crystal	theory	remark	threshold-voltage change (ΔVTH) [V]
SiO2/HfO2 (amorphous, oxide dipole layer with Ge/Pm = 75/25)	ML-r2SCAN	a learned potential made the glass; this method failed a lab check; the HfO2 is largely crystalline	-0.183